Estimates for ideal, clean interfaces

| formula | method | remark | ideal work of separation [J/m2] |
|---|---|---|---|
| NbSb₂ (001) (C2/m)/Bi₂Ru₂O₇ (110) (Fd3̄m) stack | ML-estimated r²SCAN+rVV10 | - | 3.2 |
| P4/mmm NbRu(101) on R-3m KErTe2(0001) | ML-estimated r²SCAN+rVV10 | this method failed a lab check: work of separation | 0.4 |
| Pd (100) (Fm3̄m)/HgF₂ (100) (Fm3̄m) stack | ML-estimated r²SCAN+rVV10 | this method failed a lab check: work of separation | 2 |
| Fd-3m YNi2(100) on I4/m Nb5Se4(110) | ML-estimated r²SCAN+rVV10 | - | 2 |
| P (010) (Cmce)/ZnF₂ (101) (P4₂/mnm) stack | ML-estimated r²SCAN+rVV10 | - | 0.3 |
| NbB₂ (0001) (P6/mmm)/VRh₃ (111) (Pm3̄m) stack | ML-estimated r²SCAN+rVV10 | - | 5.6 |
| LaTe (100) (Fm3̄m)/Bi₂OS₂ (001) (P4/nmm) stack | ML-estimated r²SCAN+rVV10 | this method failed a lab check: work of separation | 1.3 |
| ZrPtGe (001) (Pnma)/BaSnO₃ (100) (Pm3̄m) stack | ML-estimated r²SCAN+rVV10 | this method failed a lab check: work of separation | 2.1 |
| I-4 Zr3Te(100) on P42/n Hf3Ge(100) | ML-estimated r²SCAN+rVV10 | - | 3.5 |
| LaGa₂ (101̄1) (P6/mmm)/PtAl (110) (P2₁3) stack | ML-estimated r²SCAN+rVV10 | - | 2.6 |
| Y₂C (101̄4) (R3̄m)/ThSe (100) (Fm3̄m) stack | ML-estimated r²SCAN+rVV10 | - | 1.1 |
| Nb (110) (Im3̄m)/ThS₂ (001) (Pnma) stack | ML-estimated r²SCAN+rVV10 | this method failed a lab check: work of separation | 2.5 |
| P6/mmm TaB2(10-12) on R-3c AlF3(01-12) | ML-estimated r²SCAN+rVV10 | this method failed a lab check: work of separation | 0.7 |
| Rh (111) (Fm3̄m)/Cu₂SnTe₃ (101) (Imm2) stack | ML-estimated r²SCAN+rVV10 | - | 2 |
| WC (101̄0) (P6̄m2)/NaHoS₂ (101̄4) (R3̄m) stack | ML-estimated r²SCAN+rVV10 | this method failed a lab check: work of separation | 1 |
| Fddd Ag2SO4(011) on P21/m TiS3(10-1) | ML-estimated r²SCAN+rVV10 | - | 0.6 |
| YbPd (111) (Pm3̄m)/Ag (100) (Fm3̄m) stack | ML-estimated r²SCAN+rVV10 | - | 2.4 |
| TmTl (111) (Pm3̄m)/Ga₂O₃ (101̄1) (R3̄c) stack | ML-estimated r²SCAN+rVV10 | this method failed a lab check: work of separation | 3.1 |
| Ce (001) bonded to CaMoO₄ (001) | ML-estimated r²SCAN+rVV10 | this method failed a lab check: a work of adhesion's change between two substrates | 2.2 |
| Pd₂Ge (112̄1) (P6̄2m)/Pd₄S (110) (P4̄2₁c) stack | ML-estimated r²SCAN+rVV10 | - | 3.1 |
| Bi₂GeO₅ (110) (Cmc2₁)/WO₃ (001) (P4/nmm) stack | ML-estimated r²SCAN+rVV10 | - | 0.3 |
| Ni₃S₂ (213̄1) (R32)/Na₃OCl (110) (Pm3̄m) stack | ML-estimated r²SCAN+rVV10 | this method failed a lab check: work of separation | 0.5 |
| NiSb₂ (010) (Pnnm)/AlTi₄N₃ (0001) (P6₃/mmc) stack | ML-estimated r²SCAN+rVV10 | - | 3 |
| V₂AlC (101̄0) (P6₃/mmc)/V (110) (Im3̄m) stack | ML-estimated r²SCAN+rVV10 | - | 4.2 |
| Os (0001) bonded to C49-type TiSi₂ (111) | ML-estimated r²SCAN+rVV10 | this method has passed no lab check, and failed one on pairs that react | 4.1 |
| NiSi₂ (110) (Fm3̄m)/YNbO₄ (010) (C2/c) stack | ML-estimated r²SCAN+rVV10 | this method failed a lab check: work of separation | 0.4 |
| Ta (100) (Im3̄m)/Mo₂N (001) (I4₁/amd) stack | ML-estimated r²SCAN+rVV10 | - | 4.1 |
| I41/amd YSi2(001) on P-3m1 CaMg2Bi2(0001) | ML-estimated r²SCAN+rVV10 | this method failed a lab check: work of separation | 1 |
| Im-3m Fe(110) on P-421c Pd4Se(100) | ML-estimated r²SCAN+rVV10 | - | 3.8 |
| P212121 BaGeO3(001) on C2/c Ta2O5(100) | ML-estimated r²SCAN+rVV10 | - | 0.9 |
| Ta₂C (0001) (P3̄m1)/Y₆WO₁₂ (112̄0) (R3̄) stack | ML-estimated r²SCAN+rVV10 | this method failed a lab check: work of separation | 1.5 |
| Sn(100) on MoSi2(101) (molybdenum disilicide structure) | ML-estimated r²SCAN+rVV10 | this method has passed no lab check, and failed one on pairs that react | 1.7 |